ML-GW (G₀W₀@r2SCAN) predicts that ZnAs2 (I4122) has an estimated band gap of 1.10 eV.
ML-HSE06 predicts that Yb4SiSe3 (Cmmm) has an estimated band gap of 0.00 eV.
ML-G0W0 with spin-orbit coupling predicts that GeTeS (I212121) has an estimated band gap of 1.72 eV.
ML-HSE06 gives GaNiTa (Pmn2<sub>1</sub>) an estimated band gap of 0.00 eV.
ML-DD-RSH-CAM with spin-orbit coupling predicts that BiNaO<sub>2</sub> (P2<sub>1</sub>/m) has an estimated band gap of 3.25 eV.
ML-HSE06 predicts that Au<sub>4</sub>NiPd<sub>4</sub>Ta (Cmmm) has an estimated band gap of 0.00 eV.
ML-HSE06 gives BrF<sub>3</sub>Ge<sub>2</sub> (Cmcm) an estimated band gap of 4.33 eV.
ML-HSE06 gives ordered LaSb<sub>0.25</sub>P<sub>0.75</sub> (P-4m2) an estimated band gap of 0.00 eV.
ML-HSE06+D3 predicts that H<sub>32</sub>I<sub>24</sub>N<sub>7</sub>SbTe<sub>4</sub> (P-43m) has an estimated band gap of 1.43 eV.
ML-HSEsol predicts that Mg12Zn11SiTe24 (Pm) has an estimated band gap of 1.42 eV.
ML-HSE06 predicts that C<sub>8</sub>H<sub>7</sub>I<sub>2</sub>PO (P2<sub>1</sub>/c) has an estimated band gap of 3.69 eV.
ML-HSE06 gives S<sub>8</sub>Ta<sub>4</sub>Ti (P6<sub>3</sub>/mmc) an estimated band gap of 0.00 eV.
ML-DD-RSH-CAM with spin-orbit coupling gives La2(HPO3)3 (Pnma) an estimated band gap of 9.46 eV.
ML-GW (G₀W₀@r2SCAN) predicts that Li<sub>3</sub>Nb<sub>2</sub>O<sub>12</sub>TaTe (P1) has an estimated band gap of 4.76 eV.
ML-HSE06 gives MgMnO<sub>6</sub>Y<sub>2</sub> (C2/m) an estimated band gap of 4.18 eV.
ML-HSE06 gives RbLaTeSe (Fmm2) an estimated band gap of 2.44 eV.